Output of a DFT surrogate:

1. rhombohedral calcium tin chloride (CaSnCl$_6$) in R$\bar{3}$, (0001) slab: ML-r2SCAN ionization energy 8.45 eV
2. cubic rubidium platinum sulfide (RbPt$_5$S$_8$) in F$\bar{4}$3m, (311) slab: ML-r2SCAN surface energy 0.47 J/m2
3. cubic gallium germanide (GaGe) in Pm$\bar{3}$m, (110) slab: ML-RPBE adsorption energy of O by RPBE 0.21 eV
4. InSb(110) on a SnF$_3$(111) substrate: ML-r²SCAN+rVV10 with HSE06 band edges valence offset (film less substrate) 2.75 eV
5. hexagonal intermetallic La$_7$Cu$_3$ in P6$_3$mc: ML-r2SCAN bulk modulus 35.0 GPa
6. AuIn$_2$(111)/1L WSSe (S side down) junction: ML-r²SCAN+rVV10 with HSE06 band edges (remark: this method failed a lab check) electron barrier 0.42 eV
7. AgGa8Al6 in P-3: ML-LDA shear modulus 17.4 GPa
8. bcc Nb, dilute solid solution of silicon: ML-r2SCAN heat of solution from its element -1.10 eV
9. tetragonal NaLiSeO$_4$ in I$\bar{4}$: ML-r2SCAN energy of formation -1.49 eV/atom
10. melt-quenched amorphous Sn$_{0.54}$Si$_{0.17}$Pb$_{0.18}$Ga$_{0.11}$O$_x$: ML-r²SCAN+rVV10 (remark: a learned potential made the glass) Young's modulus 82 GPa
11. Cs3Gd2V2O8(AsO4) in P21/c: ML-PBEsol bulk modulus 48.1 GPa
12. orthorhombic CaYCuTeSe$_2$ in Cmcm, chlorine on the selenium site: ML-DD-RSH-CAM (remark: further charges may be stable) transition level above valence band (+1/0) 1.70 eV
13. Ca6Ni2Ge2Ir2O13 in R-3c: ML-r²SCAN+U (remark: without LO-TO splitting) top optical phonon 774 cm-1
14. SrNiF$_6$(11$\bar{2}$0) covered by MgAg(110): ML-r²SCAN+rVV10 with HSE06 band edges (remark: this method failed a lab check) electron barrier 0.46 eV
15. amorphous Nb85Ni15 oxide: ML-r²SCAN with HSE06's shift (remark: a learned potential made the glass; this method failed a lab check) estimated Tauc gap 4.10 eV
16. rhombohedral bismuth cobalt oxide (Bi$_{11}$Co$_2$O$_{20}$) in R$\bar{3}$m: ML-HSE06 estimated band gap 1.03 eV
17. Sr6Ca2YO9 in P4/mmm: ML-r²SCAN+rVV10 bulk modulus 107 GPa
18. cubic Li$_4$P$_6$N$_{12}$S in I$\bar{4}$3m, neutral missing lithium atom, lithium chemical potential at its upper limit: ML-r2SCAN defect formation energy 4.83 eV
19. orthorhombic Cd$_6$NiMo$_4$Se$_2$S$_{12}$ in Fdd2: ML-r2SCAN shear modulus 23.0 GPa
20. monoclinic strontium aluminum oxide (SrAl$_2$O$_4$) in P2$_1$/m, strontium-on-aluminum antisite defect: ML-r²SCAN with HSE06 band edges (remark: further charges may be stable) transition level above valence band (0/-1) 1.62 eV
21. monoclinic zinc manganese fluoride (Zn$_2$MnF$_6$) in C2/m: ML-r2SCAN energy of formation -2.66 eV/atom
22. amorphous Zn78Sr22 oxide: ML-r²SCAN+rVV10 (remark: a learned potential made the glass) Young's modulus 73 GPa
23. monoclinic Na$_2$Te$_2$O$_7$ in C2/c: ML-r2SCAN electronic permittivity 3.28
24. bilayer FeGa2Se4: ML-r²SCAN+rVV10 (remark: this method failed a lab check) work of separation 0.261 J/m²
25. triclinic iron gold fluoride (FeAu$_2$F$_6$) in P$\bar{1}$: ML-r²SCAN and r²SCAN+rVV10 electronic permittivity 6.51
26. rhombohedral KCo(CO$_3$)$_2$ in R$\bar{3}$, (0001) slab, from the bulk band edges: ML-HSE06 ionization energy 5.10 eV
27. monoclinic Y$_2$Hg$_2$BiSb$_3$PbO$_{15}$ in C2/m, (110) slab, from the bulk band edges: ML-HSE06 ionization energy 6.49 eV
28. a-Ta–Nb (72 at.% Ta and 28 at.% Nb): ML-r2SCAN (remark: a learned potential made the glass; the modulus is about 15% above a fully relaxed glass's) Young's modulus 123 GPa
29. BiCa2VO6 in Cmcm: ML-r2SCAN mean electron mass 2.51 m_e
30. triclinic palladium tin indium telluride (Pd$_3$SnIn$_4$Te$_8$) in P1: ML-r²SCAN+rVV10 shear modulus 17.3 GPa
31. hexagonal Sr$_2$Mg$_6$Bi$_6$Pd$_{13}$Pt$_2$ in P$\bar{6}$2m: ML-r2SCAN plasma frequency 3.37 eV
32. rhombohedral aluminum oxide (Al$_2$O$_3$) in R$\bar{3}$c, chromium on the aluminum site: ML-HSE06 (remark: further charges may be stable) transition level above valence band (0/-1) 6.04 eV